Neural-network predictions (not calculations)

cubic yttrium zirconium iron oxide YZr2FeO7 (Fd-3m, #227) by ML-GW (G0W0 from r2SCAN) → predicted energy gap 3.1 eV
MgMn7H4F12 (P-1) by ML-r2SCAN+U (remark: without LO-TO splitting) → maximum zone-center phonon frequency (no LO-TO splitting) 1621 1/cm
monoclinic Rh9Pt6Pd4Ag15Al6 (C2/m, #12) by ML-r²SCAN → G-modulus 53 GPa
amorphous Ga16Ge15As24S45 by ML-r2SCAN+D3 (remark: a learned potential made the glass) → predicted E_g (without band tails) 1.8 eV
hexagonal yttrium tungsten aluminum silicide YW2AlSi4(0001) (P63/mmc, #194) by ML-r²SCAN → surface energy per unit area 1.9 J m⁻²
Ag (111)/GaN (10−10) (wurtzite type) by ML-r2SCAN+rVV10 with HSE06 band edges → barrier height Φ_Bn 1.4 eV
MgSn3Bi3SbAu8 (P-6m2), (10-17) surface by ML-BEEF-vdW, on RPBE's structures → BEEF-vdW adsorption energy of COOH -0.4 eV
hexagonal Zr-Pd-In compound ZrPdIn (P-62c, #190) by ML-r²SCAN → G-modulus 56 GPa